Machine-learning estimates, not calculations

When ZrNi₃(0001) [P6₃/mmc] with a Co₂AlSi₂(0001) [P3̄m1] overlayer is calculated with ML-predicted r2SCAN+rVV10, the work of separation is 3.77 J/m². We ran ML-predicted r2SCAN+rVV10 on 4H SiC(0001)A with a Ta₃AlC₂(0001) [P6₃/mmc] overlayer (remark: this method failed a lab check: work of separation) and found that its work of separation is 5.38 J/m². We ran ML-predicted r2SCAN+rVV10 on I4/mcm Hf2Si(101) on P63/mmc Mg(0001) and found that its work of separation is 1.93 J/m². We ran ML-predicted r2SCAN+rVV10 on TiAl(101) [P4/mmm] with a MnPt(001) [P4/mmm] overlayer and found that its work of separation is 4 J/m². We ran ML-predicted r2SCAN+rVV10 on ZrB₂(101̄1) [P6/mmm] with a LaRh₂(111) [Fd3̄m] overlayer and found that its work of separation is 3.09 J/m². When LaZn(100) [Pm3̄m] with an AuSn(101̄0) [P6₃/mmc] overlayer is calculated with ML-predicted r2SCAN+rVV10, the work of separation is 2.39 J/m². When RuAl(110) [Pm3̄m] with a PdCu₃(110) [Pm3̄m] overlayer is calculated with ML-predicted r2SCAN+rVV10, the work of separation is 3.53 J/m². We ran ML-predicted r2SCAN+rVV10 on KTaO₃(110) [Pm3̄m] with a Co₂MnGe(110) [Fm3̄m] overlayer (remark: this method failed a lab check: work of separation) and found that its work of separation is 1.45 J/m². When Ca₂Nb₂O₇(110) [Fd3̄m] with an YB₁₂(110) [Fm3̄m] overlayer is calculated with ML-predicted r2SCAN+rVV10 (remark: this method failed a lab check: work of separation), the work of separation is 1.43 J/m². We ran ML-predicted r2SCAN+rVV10 on Pt(001) on Ti-ended Ti2SnC(0001) (211 MAX structure) (remark: this method has passed no lab check, and failed one on pairs that react) and found that its work of separation is 6.58 J/m². We ran ML-predicted r2SCAN+rVV10 on Mo₂GaC(0001) [P6₃/mmc] with a NiAl(110) [Pm3̄m] overlayer and found that its work of separation is 4.51 J/m². We ran ML-predicted r2SCAN+rVV10 on P63/mmc InGaO3(11-20) on R-3m CuGaO2(01-12) and found that its work of separation is 1.09 J/m².